Estimated by a model fitted to DFT

{"compound": "monoclinic HfO2", "space_group": "P21/c", "system": "interstitial Mn next to interstitial O", "method": "surrogate HSE06 hybrid DFT", "remark": "shallow levels aren't counted", "transition level ε(0/−) measured from the VBM [eV]": 3.32}